Every entry in this file is a machine-learned estimate of what the listed functional would return, not a calculated or measured result. Some random noise has been added.

Note that the ML-predicted r2SCAN segregation energy (energy change on moving the dopant from inside the semiconductor to its most stable interface site) for one O atom in an interstitial position at the interface that Si(001) forms with YB2 (remark: an idealized interface) is -1.7 eV.
Here the defect-defect binding energy for Si occupying one O site with the Zr_Ga substitutional defect as its nearest neighbour in Ga2O3 (remark: all defects neutral) is given by ML-predicted HSE06 as about -0.3 eV.
For the interface segregation energy (lowest-energy interface site minus semiconductor bulk site) for an interstitial vanadium atom where Pb meets Si(001) (remark: an idealized interface), the ML-predicted r2SCAN value is -0.8 eV.
In this work, the segregation energy (dopant energy at the best interface site minus that inside the semiconductor) for the K/Si(111) interface with Al substituting for Si (remark: an idealized interface) at the ML-predicted r2SCAN level is about -0.8 eV.
Property: dopant segregation energy (best interface site relative to the semiconductor interior, negative if the interface is preferred); system: Er2Pt on SiGe(110) with a single Hf interstitial at the interface (remark: an idealized interface); ML-predicted r2SCAN value: -2.46 eV.
[ML-predicted r2SCAN] The segregation energy (minimum dopant energy over interface sites minus its energy within the semiconductor) for one Au atom in an interstitial position at the interface of ZrSi2 (C49) on Ge(110) (remark: an idealized interface) is -2.2 eV.
The defect-pair binding energy (all species neutral, positive for attraction) obtained with ML-predicted HSE06 for a vacancy on the O sublattice as a nearest neighbour of interstitial Ag in In2O3 (Ia-3) is about 1.5 eV.
